Values estimated by a neural network for real and hypothetical materials (not first-principles results)

Q: What does an ML model of a dielectric-dependent hybrid + spin-orbit coupling give for the BaSn₀.₅Ti₀.₅O₃–lanthanum scandate heterointerface, coherently strained to (001)-oriented La₀.₅Bi₀.₅LuO₃ (remark: this method failed a lab check)?
A: The conduction-band offset (LaScO₃ minus BaSn₀.₅Ti₀.₅O₃) is 1.68 eV.

Task: estimate the ML model of a dielectric-dependent hybrid + spin-orbit coupling result for the K₀.₅Ag₀.₅NbO₃–K₀.₅Na₀.₅Nb₀.₅Sb₀.₅O₃ heterointerface, coherently strained to (001)-oriented LaInO₃ (remark: this method failed a lab check).
Answer: conduction-band offset (K₀.₅Na₀.₅Nb₀.₅Sb₀.₅O₃ minus K₀.₅Ag₀.₅NbO₃) 0.73 eV

Task: estimate the ML model of a dielectric-dependent hybrid + spin-orbit coupling result for β-Al0.25In0.25Ga1.5O3/β-In0.25Ga1.75O3 on β-AlIn0.25Ga0.75O3(−201) (remark: this method failed a lab check).
Answer: conduction-band offset (β-In₀.₂₅Ga₁.₇₅O₃ minus β-Al₀.₂₅In₀.₂₅Ga₁.₅O₃) -0.15 eV

Task: estimate the ML model of a dielectric-dependent hybrid + spin-orbit coupling result for the β-AlIn₀.₅Ga₀.₅O₃–β-Al₀.₇₅In₀.₅Ga₀.₇₅O₃ heterointerface, coherently strained to (010)-oriented β-Ga₂O₃ (remark: this method failed a lab check).
Answer: conduction-band offset (β-Al₀.₇₅In₀.₅Ga₀.₇₅O₃ minus β-AlIn₀.₅Ga₀.₅O₃) -0.08 eV

Q: What does an ML model of a dielectric-dependent hybrid + spin-orbit coupling give for La0.5Bi0.5ScO3/CaSnO3 on KNbO3(001) (remark: this method failed a lab check)?
A: The conduction-band offset (CaSnO₃ minus La₀.₅Bi₀.₅ScO₃) is -0.62 eV.

Task: estimate the ML model of a dielectric-dependent hybrid + spin-orbit coupling result for the potassium niobate–K₀.₅Ag₀.₅NbO₃ heterointerface, coherently strained to (001)-oriented KNbO₃ (remark: this method failed a lab check).
Answer: conduction-band offset (K₀.₅Ag₀.₅NbO₃ minus KNbO₃) 0.05 eV

Q: What does an ML model of a dielectric-dependent hybrid + spin-orbit coupling give for CaSnO3/BaZrO3 on PbZrO3(001) (remark: this method failed a lab check)?
A: The conduction-band offset (BaZrO₃ minus CaSnO₃) is 1.31 eV.

Q: What does an ML model of a dielectric-dependent hybrid + spin-orbit coupling give for the β-Al₀.₅In₀.₅GaO₃–β-AlIn₀.₂₅Ga₀.₇₅O₃ heterointerface, coherently strained to (010)-oriented β-AlInO₃ (remark: this method failed a lab check)?
A: The conduction-band offset (β-AlIn₀.₂₅Ga₀.₇₅O₃ minus β-Al₀.₅In₀.₅GaO₃) is 0.64 eV.

Q: What does an ML model of a dielectric-dependent hybrid + spin-orbit coupling give for the β-(Al₀.₇₅Ga₀.₂₅)₂O₃–β-(In₀.₁₂₅Ga₀.₈₇₅)₂O₃ heterointerface, coherently strained to (001)-oriented β-Ga₂O₃ (remark: this method failed a lab check)?
A: The conduction-band offset (β-In₀.₂₅Ga₁.₇₅O₃ minus β-Al₁.₅Ga₀.₅O₃) is -1.43 eV.

Task: estimate the ML model of a dielectric-dependent hybrid + spin-orbit coupling result for the YAl₀.₅Sc₀.₅O₃–Ba₀.₅Sr₀.₅TiO₃ heterointerface, coherently strained to (001)-oriented SrTiO₃ (remark: this method failed a lab check).
Answer: conduction-band offset (Ba₀.₅Sr₀.₅TiO₃ minus YAl₀.₅Sc₀.₅O₃) -3.14 eV

Q: What does an ML model of a dielectric-dependent hybrid + spin-orbit coupling give for PbSn0.25Ti0.75O3/KTaO3 on AgTaO3(001) (remark: this method failed a lab check)?
A: The conduction-band offset (KTaO₃ minus PbSn₀.₂₅Ti₀.₇₅O₃) is 0.17 eV.

Q: What does an ML model of a dielectric-dependent hybrid + spin-orbit coupling give for the Ba₀.₅Ca₀.₅TiO₃–KTa₀.₅Sb₀.₅O₃ heterointerface, coherently strained to (001)-oriented LSAT (remark: this method failed a lab check)?
A: The conduction-band offset (KTa₀.₅Sb₀.₅O₃ minus Ba₀.₅Ca₀.₅TiO₃) is 1.26 eV.